# A fitted model's guesses for materials that may not exist (not first-principles results)

Calculations on ordered Mg0.75Cd0.25S (space group P-43m) with ML-DD-r²SCANH with spin-orbit coupling yield a predicted band gap of 4.71 eV.

With ML-DFT-r2SCAN, we obtain for InTaO3 (space group C2/m) a shear modulus of 25.7 GPa.

Calculations on Hf32H10Au9S12N2 (space group Immm) with ML-DFT-r2SCAN yield a formation energy of -1.02 eV per atom.

Calculations on a Cs3AsSe3(201) slab (space group P213) with ML-DFT-r2SCAN yield an ionization potential of 3.52 eV.